compound; space group; method; vibrational zero-point energy [meV/atom]
Si₂MgPdO₆; P1̄; ML-r²SCAN; 91
BaRu2O8; C2/m; ML-r²SCAN; 60.8
Mg₄Mn₃Fe₃Cu₆Ge₅; P4/m; ML-r²SCAN; 32.7
Mg₂CdSi₂GeP₆; P4₃2₁2; ML-r2SCAN+rVV10; 50.2
La2Mg2O3Se2; I4/mmm; ML-r²SCAN; 45.0
Ta₄Ni₃; P6/mmm; ML-r²SCAN; 29.8
Mg₂SeS; Pna2₁; ML-r²SCAN; 40.4
Cu₂GeS₃; Cmc2₁; ML-r²SCAN; 38.7
Pb₂V₃O₉; Cc; ML-r2SCAN+U; 66.3
Ba₄Se₃S; R3̄m; ML-r2SCAN+rVV10; 19.8
Ag₄(SeO₄)W; P31c; ML-r²SCAN; 44.7
Ti₂Si₃; Cmcm; ML-r²SCAN; 52.9
Ta₄V₂N; Fd3̄m; ML-r²SCAN; 41.4
Cu₂C₅NH₄SCl; Pc; ML-r²SCAN; 161
HfRuRhGa; F4̄3m; ML-r²SCAN; 31.1
Ti₄BBi₂; I4/m; ML-r²SCAN; 40.1